Surrogate-model predictions

With ML-HSE06, we obtain for the nearest-neighbour configuration of the S-on-Si substitution and the Sn_Si substitutional defect in 3C-SiC a binding energy of the 0 complex of 0.08 eV.
With ML-predicted HSE06, we obtain for a nearest-neighbor pair of a K atom at an interstitial site and an Y_Hf substitution in polar orthorhombic HfO2 a binding energy (positive if they attract) (Y_Hf(-1) + K_i(-1) → Y_Hf–K_i(-2)) of 0.16 eV.